These calculated values have been blurred a little, so none is exact.

Entry for Ga for Si in the film (site 1, with 2 Ti and 4 Si as neighbours) at a contact of amorphous Ti0.50Si0.50 on Si, sample 6: approximate r²SCAN (Ansatz, on VASP's structure, k points: 4) segregation energy E_seg from the bulk = -0.92 eV.
Using approximate r²SCAN, we find that the unrelaxed W_sep for crystalline V3Ru on an Al2O3 substrate, interfacial oxygen 2 nm⁻² (remark: a learned potential made the glass) is about 2.42 J m⁻².
When a solid solution of molybdenum in iridium at a temperature of 600 K is treated with approximate r²SCAN, the segregation energy at the most favorable site is about -0.16 eV.
Within approximate r²SCAN+rVV10, the ideal work of separation for I4/mmm NbGa3(001) on Imma Zn2SnO4(001) [spinel (100)] (remark: this method failed a lab check: work of separation) comes to about 1.80 J m⁻².
When a Σ5(210) Cu grain boundary with O at interstitial sites 1 and 2 (2-fold supercell) is treated with approximate r²SCAN (VASP, on a learned potential's structure, mesh ang: 24), the segregation energy per point defect is -1.05 eV.
Method: approximate HSE06 + spin-orbit coupling; property: segregation energy E_seg from the bulk; structure: the Se-for-Si substitution in layer 4 of a-Ti0.50(Si,Ge)0.50/Si0.5Ge0.5 interface sample 13 (site 2, NN: 2 Ge + 2 Si); value: -1.58 eV.
Approximate r²SCAN | diffusion of interstitial La in θ-Al2O3 (C2/m, triply positive) | three-dimensional diffusion barrier (upper limit) | about 3.35 eV
Note that the approximate r²SCAN+rVV10 ideal work of separation for SrF2 (110) (fluorite type) covered by Mg (0001) (remark: this method failed a lab check: a work of adhesion's change between two substrates) is 0.32 J m⁻².
